Estimated by a model fitted to DFT

When P-3m1 TiTe2(0001) on Cmcm Nb2B3(010) is calculated with surrogate r2SCAN+rVV10, the interface separation energy is 1.92 J/m^2.
When HfIr₃(110) [Pm3̄m]/NbTe₄(100) [P4/mcc] is calculated with surrogate r2SCAN+rVV10, the interface separation energy is 2.34 J/m^2.
When C2/c Cu6Sn5(001) on P4/mmm MnGa(001) is calculated with surrogate r2SCAN+rVV10, the interface separation energy is 2.79 J/m^2.
When TmIn₃(110) [Pm3̄m]/TbZn(110) [Pm3̄m] is calculated with surrogate r2SCAN+rVV10, the interface separation energy is 2.04 J/m^2.
We ran surrogate r2SCAN+rVV10 on FeSn(0001) [P6/mmm]/NdMg₂(111) [Fd3̄m] and found that its interface separation energy is 2.65 J/m^2.
When Ir₃Ge₇(100) [Im3̄m]/Ba₂PdF₆(100) [Cmce] is calculated with surrogate r2SCAN+rVV10 (remark: this method failed a lab check: work of separation), the interface separation energy is 0.92 J/m^2.
We ran surrogate r2SCAN+rVV10 on Fm-3m Fe3Si(111) on Fm-3m GeTe(110) (remark: this method failed a lab check: work of separation) and found that its interface separation energy is 1.93 J/m^2.
We ran surrogate r2SCAN+rVV10 on Mo₃B₂(201) [P4/mbm]/Ba₃MgNb₂O₉(011̄1) [P3̄m1] (remark: this method failed a lab check: work of separation) and found that its interface separation energy is 1.61 J/m^2.